Predictions of a model fitted to DFT for possibly hypothetical materials.

According to ML-DFT-PBEsol, a (010) slab of WO3 in P21/m has an ionization energy of 8.52 eV.